Surrogate-model predictions

* gallium mononitride, selenium–vacancy defect pair (Se(N)–V(Ga)): estimated DFT-HSE06 binding energy (positive if they attract) (between neutral defects) 4.5 eV
* monoclinic hafnium(IV) oxide, sodium–yttrium defect pair (Na(Hf)–Y(Hf)): ML-estimated DFT-HSE06 binding energy (positive if they attract) (Fermi level at the host's own trapped hole's level) 0.5 eV